Estimated by a model fitted to DFT

{"formula": "α-quartz SiO2", "case": "nearest-neighbor pair of a Na_i interstitial and a vacant Si site", "xc": "surrogate HSE06", "remark": "shallow levels aren't counted", "-2/-3 thermodynamic level (from VBM) [eV]": 4.96}
{"formula": "monoclinic HfO2", "case": "single Na atom replacing Hf paired with the Lu_Hf substitutional defect at nearest-neighbour distance", "xc": "ML-HSE06", "remark": "shallow levels aren't counted", "-2/-4 level, VBM-referenced [eV]": 2.02}
{"formula": "monoclinic ZrO2", "sg": "P21/c", "case": "complex of substitutional Fe on the Zr site and a single Si atom replacing Zr at nearest-neighbour separation", "xc": "ML-estimated HSE06", "remark": "shallow levels aren't counted", "position of the -1/-2 level above the VBM [eV]": 3.27}
{"formula": "zinc-blende GaAs", "case": "In_Ga substitutional defect next to an extra Cr atom between lattice sites", "xc": "ML-predicted HSE06", "remark": "shallow levels aren't counted", "transition level above valence band (+2/+1) [eV]": 0.11}